Estimated by a model fitted to DFT

ML-estimated HSE06 run on polar orthorhombic HfO2, Lu_Hf-Na_i pair finished: fixed-charge binding energy (q = -2) = 0.15 eV